Note: every value here is a machine-learned estimate of the named method's result; none was calculated or measured. Some random noise has been added.

The estimated HSE06 neutral binding energy (referenced to the two isolated neutral defects, positive if pairing is favoured) for an interstitial Hf atom as a nearest neighbour of interstitial Mo in AlAs is about 1.0 eV.
In the case of GaN (P63mc) containing an extra Nb atom between lattice sites and Co at an interstitial site as nearest neighbours, the pair binding strength (energy by which the neutral pair lies below its separate neutral constituents) from estimated HSE06 is 2.68 eV.
Here the defect binding energy (pair and separate parts all uncharged, positive means bound) for an interstitial Co atom as a nearest neighbour of an interstitial Au atom in zinc-blende AlAs is given by estimated HSE06 as 1.13 eV.
Estimated HSE06 pair stabilization energy (energy saved by combining two neutral defects into a neutral complex) for a defect pair in monolayer MoS2 with an extra Nb atom on the monolayer next to an extra Ag atom on the monolayer: 0.4 eV.
The entry for Re substituting for Zn paired with the O vacancy at nearest-neighbour distance in InGaZnO4 (P2/m) records the estimated HSE06 defect binding energy (pair and separate parts all uncharged, positive means bound) as about 0.40 eV.
